Surrogate-model predictions for known or invented materials (not simulated directly)

- InxGa1−xAs (x = 0.5)–ZnS1−xSex (x = 0.625) heterointerface, (001) orientation, at the in-plane lattice constant of GaAs: ML-HSE06 + spin-orbit coupling (remark: this method failed a lab check) valence band step from ZnS0.375Se0.625 to In0.5Ga0.5As 1.2 eV
- Nb (110)/ScN (001) stack: ML-r2SCAN+rVV10 with HSE06 band edges n-type barrier height -0.4 eV
- CrGeNbO6 (P42nm): ML-r2SCAN (remark: without LO-TO splitting) top zone-centre optical mode 838 cm-1
- amorphous B0.5Si0.45P0.05Ox: ML-r2SCAN (remark: a learned potential made the glass) static dielectric constant ε0 3.6
- Cu2FeN(111) slab (P4/mmm): ML-r2SCAN surface formation energy 1.2 J m-2
- CuPd (110)/C54-type TiSi2 (001) stack: ML-r2SCAN+rVV10 (remark: this method failed a lab check) separation work 3.9 J m-2
- Rh5HfGe (P4/mmm): ML-r2SCAN formation energy -0.6 eV per atom
- Rb2S2O3·H2O (C2/m): ML-r2SCAN electronic contribution to the dielectric constant 2.5
- Si1−xGex (x = 0.09375)–Si heterointerface, (110) orientation, at the in-plane lattice constant of Ge: ML-HSE06 + spin-orbit coupling (remark: this method failed a lab check) conduction band step from Si0.90625Ge0.09375 to Si 0.0 eV
- CuTl3Ho3La2(130) slab (Cmcm): ML-r2SCAN+rVV10 surface formation energy 1.2 J m-2
- amorphous SiO2/HfO2 with an oxide layer of 50% Ge and 50% W, at 10.9×10¹⁴ cations/cm²: ML-r2SCAN (remark: a learned potential made the glass; this method failed a lab check; the HfO2 is largely crystalline) gate threshold voltage shift -0.20 V
- MgCdSe2(102) slab (I-42d), from the bulk band edges: ML-r2SCAN ionization energy 6.3 eV